Estimates, from a fitted model

For each compound: ML-estimated linear thermal expansion coefficient [10⁻⁶/K]; ML-estimated shear modulus [gigapascals]; ML-estimated bulk modulus [GPa]; ML-estimated Debye temperature [K]; ML-estimated thermal conductivity [W/(m K)]
Rb4Mg3Ge2Se3S6 is 23 12.3 23 210 0.86
La0.2Gd0.8 is 11 19.9 34 160 6.9
Hf(SO4)2 is 9 47.3 90 440 3.65
Sc0.06In0.94N is 4.6 57 130 390 31.0
LaBa2PO6 is 10 43.2 110 360 1.89
BFe2Sn (Fm-3m, No. 225) is 11 79 160 410 12.8
I4/mcm RbBaCl3 is 33 9.3 21 180 1.02
CaAl8Ga4 (I4/mmm, No. 139) is 18 31.1 69 360 27.6